Estimates from a network trained on simulations for real and hypothetical materials:

With ML-r2SCAN+U, we obtain for Mo₃Li₄O₈ [C2] (T = 300 K) a four phonon percent of heat carrying phonons scattering of 9.